Surrogate-model predictions

crystal & symmetry & system & theory & remark & result \\
\hline
bulk 2H-MoS2 & - & N_S substitutional defect and the Na-on-Mo substitution on neighbouring sites & estimated HSE06 & shallow levels aren't counted & 0/-1 ionization level above the VBM 0.24 eV \\
beta-Ga2O3 & C2/m & Fe on Ga's site next to Na on Ga's site & ML-predicted HSE06 & shallow levels aren't counted & ε(-1/-2) − E_V 1.76 eV \\
rhombohedral LaAlO3 & - & Ga_La substitutional defect directly beside the Cu interstitial & ML-HSE06 & shallow levels aren't counted & +2/+1 level relative to the VBM 2.33 eV \\
SiC & - & Ru(i) in the +1 charge state, 4H & ML-estimated HSE06 & - & long-range migration barrier 2.68 eV \\